Surrogate-model predictions

Compound & Method & Work of separation (WoS) [J m⁻²] \\
\hline
I4/mmm Mn2Au(110) on I4/mcm Co2B(110) & ML-estimated r2SCAN+rVV10 & 3.38 \\
tetragonal WSi2(101)/orthorhombic CoGe2(110) interface & ML-estimated r2SCAN+rVV10 & 3.06 \\